ML-DFT-r2SCAN predicts that Ca2Ge3Al4 (space group P21/c) has a net magnetization of 0.000 Bohr magnetons per atom.

ML-DFT-r2SCAN gives tetragonal Mn2CuPb2O7 (space group P-421m, #113) an elastic constant C11 of 124 GPa.

ML-r2SCAN+SOC predicts that monoclinic PbHgTl2Br4 (space group C2/m, #12) has a SOC-corrected r2SCAN band gap of 1.74 eV.

ML-DFT-r2SCAN predicts that orthorhombic ZnCoMo (space group Cmcm, #63) has a DOS at the Fermi level (SOC included) of 0.469 per eV per atom.

ML-r2SCAN shifted to the HSE06 gap gives monoclinic Ga2BaAs2O7 (space group P21, #4) an estimated energy difference ΔE (absorption onset minus band gap) of 0.091 eV.

ML-DFT-r2SCAN gives tetragonal CuRh2Ti3Y3 (space group P42/m, #84) a v_t of 2.10 km s⁻¹.

ML-DFT-r2SCAN predicts that Sr3Ga (space group Pnma) has an imaginary dielectric function ε_2 (interband only) at 0.5 eV of 38.1.

ML-DFT-r2SCAN gives orthorhombic calcium sulfate (space group Cmcm, #63) an electron polaron stabilization energy of 172 meV.

ML-DFT-r2SCAN predicts that orthorhombic Hg3LaBa2S6 (space group Pmc21, #26) has a max. energy harvesting FoM of 1.07 GPa.

ML-DFT-r2SCAN predicts that monoclinic Al2La4S9 (space group P21/c, #14) has an elastic constant C33 of 93 GPa.

ML-r2SCAN+rVV10 predicts that rhombohedral Sr4Mg3O7 (space group R-3m, #166) has a net magnetization of 0.000 Bohr magnetons per atom.

ML-DFT-r2SCAN predicts that trigonal Hf2Lu3N4 (space group P-3m1, #164) has a volume of 14.1 Å3/atom.